# Output of a DFT surrogate for materials that may not exist

compound & space group & method & L* value \\
\hline
Ag3CuCa2Sb4 & P-4m2 & ML-r2SCAN+rVV10 & 72 \\
In4Y2ScSr & R-3m & ML-r²SCAN & 82 \\
BaCa6Al4Cu29 & I41/amd & ML-r²SCAN & 84 \\
Cu4La5As4O4Cl2 & P31m & ML-r²SCAN & 63 \\
Cu3TiSi9 & C2/m & ML-r²SCAN & 79 \\
Zr2SrN3 & P21 & ML-r²SCAN & 47 \\
Sc3GeC & Cmcm & ML-r²SCAN & 72 \\
ThZnGe & P21 & ML-r²SCAN & 77 \\
P2SrMg & P4/mmm & ML-r²SCAN & 57 \\
Nb2PC & R-3m & ML-r²SCAN & 78 \\
Rh2NbV & P4/mmm & ML-r²SCAN & 83 \\
Pt3MgSc3 & Cmcm & ML-r²SCAN & 77 \\